Machine-learning estimates, not calculations

Q: What does ML-HSE06 give for Sn substituting for Mg beside a F_O substitution in rock-salt MgO?
A: The binding energy (positive if they attract) (F_O(+1) + Sn_Mg(-1) + e⁻ → F_O–Sn_Mg(-1)) is 1.53 eV.

Q: What does ML-estimated HSE06 give for Si on Sr's site next to Zn on Ti's site in tetragonal SrTiO3 (I4/mcm)?
A: The complex binding energy for total charge -2 is 0.17 eV.

Q: What does estimated HSE06 give for the first-neighbour pair formed by the Ba-on-Zr substitution and the Si_Zr substitutional defect in monoclinic ZrO2 (remark: shallow levels aren't counted)?
A: The transition level above valence band (+1/0) is 0.6 eV.

Task: estimate the ML-predicted HSE06 result for one S atom in place of a host Si atom with a single Ni interstitial as its nearest neighbour in c-Si.
Answer: binding energy (positive if they attract) (between neutral defects) 0.43 eV

Q: What does ML-estimated HSE06 give for La on B's site next to interstitial O in zinc-blende BN (remark: shallow levels aren't counted)?
A: The E(+1/0) − E_VBM is 1.09 eV.

Task: estimate the ML-predicted HSE06 result for an empty S lattice site and Ag on the Mo sublattice on neighbouring sites in 2H-MoS2 (remark: shallow levels aren't counted).
Answer: thermodynamic -1/-2 level above the valence band 0.89 eV

Task: estimate the surrogate HSE06 result for P on C's site next to interstitial Li in 4H-SiC (P63mc).
Answer: Fermi-level-dependent binding energy at the valence band's top -0.28 eV

Q: What does ML-HSE06 give for a Mg atom occupying a Ge site next to S in place of one O atom in alpha-quartz GeO2?
A: The pair binding energy for a Fermi level at mid-gap is 2.45 eV.

Task: estimate the ML-estimated r2SCAN result for interstitial W atoms carrying total charge +2 in β-Ga2O3.
Answer: migration barrier 1.2 eV

Q: What does ML-predicted HSE06 give for the Li_Sn substitutional defect with the Ni_Sn substitutional defect as its nearest neighbour in rutile SnO2 (remark: shallow levels aren't counted)?
A: The charge transition level (+1/0) below the conduction band minimum is 2.25 eV.

Task: estimate the ML-predicted HSE06 result for the -2 state of P-site S with an adjacent P vacancy in InP (F-43m) (zinc-blende).
Answer: migration barrier 2.41 eV

Q: What does ML-predicted HSE06 give for a complex of In at a Zr site and a vacancy on the O site in HfZrO4 (Pc) (an ordered alloy)?
A: The binding energy for In_Zr(-1) + v_O(-1) → In_Zr–v_O(-2) is 0.89 eV.

Q: What does ML-estimated HSE06 give for a single O vacancy and Be at a site normally held by Ce side by side in cubic CeO2?
A: The complex binding energy for total charge +3 is 0.88 eV.

Task: estimate the ML-estimated HSE06 result for F replacing an As atom next to interstitial Fe in zinc-blende GaAs.
Answer: pair binding energy (F_As(0) + Fe_i(0) + e⁻ → F_As–Fe_i(-1)) 1.05 eV

Q: What does ML-estimated r2SCAN give for Zn on Nb moving with a neighbouring V_Nb in Nb (Im-3m) (bcc)?
A: The migration barrier is 0.97 eV.

Q: What does ML-HSE06 give for a complex of the As_O substitutional defect and the F interstitial at nearest-neighbour separation in monoclinic HfO2 (P21/c)?
A: The complex binding energy, As_O(+2) + F_i(-1) → As_O–F_i(+1) is 1.94 eV.